Predictions of a model fitted to DFT for materials that may not exist:

Calculations on the (103) surface of ThNi2Ge2 in I4/mmm with an ML model of the study of adsorption in HSE06 (starting from r²SCAN's structures) yield a ΔE_ads(H₂O) at the HSE06 level of -0.70 eV.
Calculations on the monoclinic Mg₂HfTeSe₅S (013) surface in Pm with ML-r2SCAN meta-GGA yield an energy of adsorption of OOH (r²SCAN meta-GGA) of 3.41 eV.